TlY(SO₄)₂ in P3̄m1 was studied in ML-DFT (r2SCAN), where its estimated band gap equals 5.62 eV.